Machine-learning estimates, not calculations

Formula  Case  Theory  Remark  Transition level above valence band (+1/0) [eV]
4H-SiC  Zn(Si)-As(Si) complex  ML-HSE06  shallow levels aren't counted  0.04